Machine-learning estimates, not calculations

With ML-r2SCAN+rVV10, we obtain for P4/nmm NdOCl(001) covered by P21/c As2S3(010) a separation work of 0.2 J m-2.
Calculations on I41/amd TiO2(112) covered by Pca21 CoAsS(010) with ML-r2SCAN+rVV10 yield a separation work of 0.9 J m-2.
Calculations on Fd-3m ScNi2(110) on P63mc CdSe(11-20) with ML-r2SCAN+rVV10 (remark: this method failed a lab check: work of separation) yield a separation work of 2 J m-2.
Calculations on the Zn(0001)/rutile-structured SiO2(110) interface with ML-r2SCAN+rVV10 (remark: this method failed a lab check: a work of adhesion's change between two substrates) yield an ideal work of separation (W_sep) of 0.5 J m-2.
With ML-r2SCAN+rVV10, we obtain for I4/mmm K2MgH4(001) covered by Fm-3m CdF2(111) a separation work of 0.5 J m-2.
Calculations on I41/amd Sn(110) on I41/amd LuPO4(100) with ML-r2SCAN+rVV10 (remark: this method failed a lab check: work of separation) yield a separation work of 0.4 J m-2.
With ML-r2SCAN+rVV10, we obtain for Pm-3n V3Ge(100) on I-42m V3S(100) a separation work of 4.4 J m-2.
Calculations on I41/amd Sn(101) on R-3m PtCoO2(0001) with ML-r2SCAN+rVV10 yield a separation work of 4.2 J m-2.
With ML-r2SCAN+rVV10, we obtain for I4/mmm TiH2(101) covered by P-6m2 NbN(10-11) a separation work of 3.1 J m-2.
Calculations on P63/mcm Hf5Al3N(10-10) covered by Fm-3m Ca(110) with ML-r2SCAN+rVV10 yield a separation work of 1.8 J m-2.
Calculations on Pnma Ca2Ge(001) covered by Fm-3m Ni(111) with ML-r2SCAN+rVV10 (remark: this method failed a lab check: work of separation) yield a separation work of 2.2 J m-2.
With ML-r2SCAN+rVV10, we obtain for Im-3m Mo(110) covered by I41/amd Mo2N(101) a separation work of 5.2 J m-2.